ML-r2SCAN with HSE06 band edges gives Sr at the In position in LiIn5S8 [F-43m] (in the growth that favours it most) (remark: further charges may be stable) a defect formation energy E^f for a mid-gap Fermi level of 1.61 eV. an ML model of the study of a defect (r2SCAN+rVV10, against HSE06's band edges) gives an interstitial Li atom in CdSb2 [I4122] (remark: further charges may be stable) a mid-gap defect formation energy in the most favourable chemical-potential limit of 0.00 eV. ML-r2SCAN+rVV10 with HSE06 band edges gives S on the Ac site in CsAcSnS3 [P21/m] (in the growth that favours it most) (remark: further charges may be stable) a defect formation energy E^f for a mid-gap Fermi level of 2.14 eV. ML-r2SCAN+rVV10 with HSE06 band edges predicts that Nb at the Mo position in Bi6MoO12 [R-3] (in the growth that favours it most) (remark: further charges may be stable) has a defect formation energy E^f for a mid-gap Fermi level of 0.45 eV. an ML model of the study of a defect (r2SCAN, against HSE06's band edges) predicts that an interstitial P atom in BaSrMg2O4 [R-3m] (remark: further charges may be stable) has a mid-gap defect formation energy in the most favourable chemical-potential limit of 2.90 eV. an ML model of the study of a defect (r2SCAN, against HSE06's band edges) gives F on O's site in ScTaO4 [I41md] (remark: further charges may be stable) a mid-gap defect formation energy in the most favourable chemical-potential limit of -1.08 eV. ML-r2SCAN with HSE06 band edges gives Al at the Zn position in Cd2ZnO3 [Imm2] (in the growth that favours it most) (remark: further charges may be stable) a defect formation energy E^f for a mid-gap Fermi level of -1.36 eV. an ML model of the study of a defect (r2SCAN, against HSE06's band edges) gives an interstitial Na atom in ordered Mg0.25Cd0.75O [P-43m] (remark: further charges may be stable) a mid-gap defect formation energy in the most favourable chemical-potential limit of -0.41 eV. ML-r2SCAN with HSE06 band edges gives Pd at the Ti position in Pb2ZrTiO6 [P4mm] (in the growth that favours it most) (remark: further charges may be stable) a defect formation energy E^f for a mid-gap Fermi level of 0.89 eV. ML-r2SCAN with HSE06 band edges predicts that C at the P position in Cu4SiP8 [I41/a] (in the growth that favours it most) (remark: further charges may be stable) has a defect formation energy E^f for a mid-gap Fermi level of 1.73 eV. an ML model of the study of a defect (r2SCAN+rVV10, against HSE06's band edges, with one trapped carrier's self-interaction removed) gives an interstitial Li atom in AgGaTeSe [I212121] (remark: further charges may be stable) a mid-gap defect formation energy in the most favourable chemical-potential limit of 0.78 eV. ML-r2SCAN+rVV10 with HSE06 band edges predicts that F at the S position in GeS2 [Fdd2] (in the growth that favours it most) (remark: further charges may be stable) has a defect formation energy E^f for a mid-gap Fermi level of 1.10 eV. ML-r2SCAN+rVV10 with HSE06 band edges gives O on the S site in Bi2OS2 [P-1] (in the growth that favours it most) (remark: further charges may be stable) a defect formation energy E^f for a mid-gap Fermi level of 0.48 eV. ML-r2SCAN+rVV10 with HSE06 band edges gives Hf at the W position in WSe2 [P63/mmc] (in the growth that favours it most) (remark: further charges may be stable) a defect formation energy E^f for a mid-gap Fermi level of 1.05 eV. ML-r2SCAN+rVV10 with HSE06 band edges predicts that Cr at the Ga position in BGa3As4 [P-43m] (in the growth that favours it most) (remark: further charges may be stable) has a defect formation energy E^f for a mid-gap Fermi level of 1.34 eV. ML-r2SCAN with HSE06 band edges predicts that a vacant Se site in ordered Cd0.75Zn0.25Se [I-42m] (in the growth that favours it most) (remark: further charges may be stable) has a defect formation energy E^f for a mid-gap Fermi level of 1.27 eV.